# A fitted model's guesses for materials that may not exist (not first-principles results)

Cu2HgGeO4 in #31 was studied in ML-DFT-r2SCAN, where its static ε_r equals 15.4.
the (010) La3ZnAl surface in #63 was studied in ML-DFT-PBEsol, where its work function φ equals 2.88 eV.
Within ML-DFT-r2SCAN, Ba2Zr3ReF20 in #1 is found to have a static ε_r of 8.4.
Within ML-DFT-r2SCAN, Ca2(OH)3Cl in #62 is found to have an electron effective mass m* of 0.51 m_0.
K3PbZrTe4I in #14 was studied in ML-r2SCAN+rVV10, where its bulk elastic modulus equals 18.6 GPa.
the (131) TaGa surface in #63 was studied in ML-DFT-r2SCAN, where its work function φ equals 4.39 eV.
Within ML-r2SCAN+rVV10, CsAuPSe2S in P-1 is found to have an electron effective mass m* of 0.54 m_0.
Within ML-DFT-r2SCAN, Sc3Hf3CdSb2 in #127 is found to have a predicted energy gap of 0.00 eV.